Estimated by a model fitted to DFT

litharge-type SnO, Cr interstitial as a nearest neighbour of substitutional F on the O site by estimated HSE06 → binding energy for E_F pinned at the conduction band's bottom 0.14 eV
polar orthorhombic HfO2, Ca occupying one Hf site paired with interstitial F at nearest-neighbour distance by surrogate HSE06 → binding energy for all-neutral constituents 1.41 eV
alpha-Al2O3 (R-3c), nearest-neighbor pair of a nickel interstitial and interstitial cobalt by ML-HSE06 → binding energy for Co_i(+2) + Ni_i(+1) → Co_i–Ni_i(+3) -0.58 eV
rutile SnO2, one N atom in an interstitial position in the first coordination shell of Si at a site normally held by Sn by ML-predicted HSE06 → Fermi-level-dependent binding energy at the conduction band's bottom 0.68 eV
zinc blende AsGa (F-43m), Si substituting for As next to an interstitial vanadium atom by ML-predicted HSE06 → Eb for Fermi energy at the conduction band edge (positive if bound) 0.39 eV
wurtzite AlN, nearest-neighbor pair of interstitial H and As replacing a N atom by ML-estimated HSE06 → binding energy associated with As_N(+2) + H_i(+1) → As_N–H_i(+3) -0.54 eV
2H-MoS2, K on Mo's site next to P on S's site by surrogate HSE06 → binding energy (positive if they attract) (K_Mo(+1) + P_S(-1) + 2 h⁺ → K_Mo–P_S(+2)) 1.44 eV
alpha-quartz SiO2 (P3221), one K atom in an interstitial position in the first coordination shell of P occupying one Si site by surrogate HSE06 → equilibrium binding energy at mid-gap -1.16 eV
4H-SiC (P63mc), single O atom replacing C and a single Cl atom replacing C on neighbouring sites by ML-predicted HSE06 → complex binding energy, Cl_C(+2) + O_C(+1) → Cl_C–O_C(+3) 0.76 eV
monoclinic ZrO2 (P21/c), Al on Zr's site next to interstitial Na by estimated HSE06 → fixed-charge binding energy for Al_Zr(-1) + Na_i(+1) → Al_Zr–Na_i(0) 0.98 eV
alpha-Ge, C substituting for Ge paired with Zr substituting for Ge by surrogate HSE06 → binding energy for E_F pinned at the conduction band's bottom 0.63 eV
diamond, nearest-neighbour pair of Mg on the C sublattice and a single Ni interstitial by estimated HSE06 → binding energy of the neutral pair 4.33 eV
cubic Sc2O3, niobium atom occupying a scandium site next to a lithium atom at an interstitial site by surrogate HSE06 → pair binding energy at total charge -1 0.82 eV
wurtzite BeO, C on Be's site next to interstitial F by ML-estimated HSE06 → binding energy of the neutral pair 4.38 eV
beta-Ga2O3, Re on Ga's site next to Si on O's site by ML-HSE06 → complex binding energy for total charge +1 1.24 eV
crystalline InGaZnO4, with Ga and Zn ordered in rows, calcium at an indium site paired with a Lu_Zn substitution by surrogate HSE06 → energy gain upon Ca_In(-1) + Lu_Zn(+1) → Ca_In–Lu_Zn(0) 0.38 eV